- GaNbGd4O8 (Pbcn): ML-r²SCAN, with HSE06's ε∞ static permittivity 17.7
- MoYbSr2O6 (P21/c): ML-r²SCAN+U and HSE06 static permittivity 25.0
- AlScMg2O5 (R3m): ML-r²SCANh static permittivity 9.7
- ZnPb2O2Br2 (C2/m): ML-r2SCAN static permittivity 21.7
- Ag2InBSe4 (I-4): ML-r2SCAN static permittivity 11.2
- Gd4Zn6Te6Se7 (P63/mmc): ML-r²SCAN and r²SCAN+rVV10 static permittivity 13.2
- Ru2Zn2O7 (P-1): ML-r²SCAN+U and HSE06 static permittivity 23.0
- AsSeI (R3m): ML-HSE06+D3 static permittivity 58.6